Surrogate-model predictions

compound; method; remark; result
RbTmS2(10-11) covered by Ti(10-10); surrogate r²SCAN+rVV10; this method failed a lab check: work of separation; separation work 1.52 J m⁻²
monoclinic HfO2(11-1) covered by Pd2Si(10-10); surrogate r²SCAN+rVV10; this method failed a lab check: work of separation; separation work 1.4 J m⁻²
P6/mmm YCu5(0001) on Fm-3m PbSe(100); surrogate r²SCAN+rVV10; this method failed a lab check: work of separation; separation work 1.76 J m⁻²
Os(0001) on NaF(001) (rock salt structure); surrogate r²SCAN+rVV10; this method failed a lab check: a work of adhesion's change between two substrates; ideal work of separation (W_sep) 0.48 J m⁻²
NiAs(10-10) covered by Sc2C(0001); surrogate r²SCAN+rVV10; -; separation work 3.23 J m⁻²
PdS(110) covered by CuRhO2(10-14); surrogate r²SCAN+rVV10; -; separation work 0.95 J m⁻²
P63/mmc MoTe2(0001) on Fm-3m K2PdCl6(111); surrogate r²SCAN+rVV10; -; separation work 0.32 J m⁻²
Fm-3m Ni(100) on R-3m RbHoSe2(10-14); surrogate r²SCAN+rVV10; this method failed a lab check: work of separation; separation work 1.5 J m⁻²
Nb3Si(100) covered by ZrSi2(010); surrogate r²SCAN+rVV10; -; separation work 4.02 J m⁻²
TiN(001) on CaWO4(112) (scheelite structure); surrogate r²SCAN+rVV10; this method failed a lab check: a work of adhesion's change between two substrates; ideal work of separation (W_sep) 0.75 J m⁻²
Mg2NF(001) covered by CsBr(100); surrogate r²SCAN+rVV10; -; separation work 0.32 J m⁻²
P63/mcm Ta5N6(0001) on Pm-3m LaB6(111); surrogate r²SCAN+rVV10; -; separation work 2.16 J m⁻²